Estimates for ideal, clean interfaces

Q: What does ML-predicted r²SCAN+rVV10 give for Co(0001)/ε-TaN-structured TaN(11$\bar{2}$0) (remark: this method has passed no lab check, and failed one on pairs that react)?
A: The ideal work of separation is 2.85 J/m^2.

Task: estimate the ML-predicted r²SCAN+rVV10 result for Co$_2$Al$_9$(101) (P2$_1$/c) covered by Ti$_2$InN(0001) (P6$_3$/mmc).
Answer: ideal work of separation 4.13 J/m^2

Task: estimate the ML-predicted r²SCAN+rVV10 result for Li(100) (Im$\bar{3}$m) covered by TiRu(100) (Pm$\bar{3}$m).
Answer: ideal work of separation 2.56 J/m^2

Q: What does ML-predicted r²SCAN+rVV10 give for NbRuSb(110) (F$\bar{4}$3m) covered by MoP(10$\bar{1}$1) (P$\bar{6}$m2) (remark: this method failed a lab check: work of separation)?
A: The ideal work of separation is 3.25 J/m^2.

Q: What does ML-predicted r²SCAN+rVV10 give for CaHCl(001) (P4/nmm) covered by ZnGeN$_2$(010) (Pna2$_1$)?
A: The ideal work of separation is 0.88 J/m^2.

Q: What does ML-predicted r²SCAN+rVV10 give for Ti$_3$SiC$_2$(0001) (P6$_3$/mmc) covered by BaAg$_2$(121) (Imma)?
A: The ideal work of separation is 2.2 J/m^2.

Q: What does ML-predicted r²SCAN+rVV10 give for W(110) (Im$\bar{3}$m) covered by V$_2$GaC(0001) (P6$_3$/mmc)?
A: The ideal work of separation is 6.06 J/m^2.

Q: What does ML-predicted r²SCAN+rVV10 give for SrMg(111) (Pm$\bar{3}$m) covered by Ni$_3$B(010) (Pnma)?
A: The ideal work of separation is 3.06 J/m^2.

Task: estimate the ML-predicted r²SCAN+rVV10 result for BaMoO$_3$(100) (Pm$\bar{3}$m) covered by Pt$_2$B(0001) (P6$_3$/mmc).
Answer: ideal work of separation 1.9 J/m^2

Task: estimate the ML-predicted r²SCAN+rVV10 result for P63/mmc GaS(0001) on C2/c Nb2O5(001).
Answer: ideal work of separation 0.21 J/m^2

Q: What does ML-predicted r²SCAN+rVV10 give for MoSe$_2$(0001) (P6$_3$/mmc) covered by ZrIr$_3$(100) (Pm$\bar{3}$m) (remark: this method failed a lab check: work of separation)?
A: The ideal work of separation is 1.81 J/m^2.

Q: What does ML-predicted r²SCAN+rVV10 give for P-6m2 NbN(10-11) on Pm-3m Pd3Sn(110)?
A: The ideal work of separation is 3.7 J/m^2.

Q: What does ML-predicted r²SCAN+rVV10 give for AgGaS$_2$(103) (I$\bar{4}$2d) covered by Al(100) (Fm$\bar{3}$m) (remark: this method failed a lab check: work of separation)?
A: The ideal work of separation is 1.3 J/m^2.

Task: estimate the ML-predicted r²SCAN+rVV10 result for SrSb$_2$O$_6$(10$\bar{1}$1) (P$\bar{3}$1m) covered by ScAlN$_2$(100) (Pmc2$_1$) [wurtzite (11-20)].
Answer: ideal work of separation 1.61 J/m^2

Q: What does ML-predicted r²SCAN+rVV10 give for Ta$_2$Se(001) (P4/nmm) covered by Cr(100) (Im$\bar{3}$m)?
A: The ideal work of separation is 1.22 J/m^2.

Task: estimate the ML-predicted r²SCAN+rVV10 result for GaSe(0001) (P$\bar{6}$m2) covered by YSi$_2$(101) (I4$_1$/amd) (remark: this method failed a lab check: work of separation).
Answer: ideal work of separation 0.61 J/m^2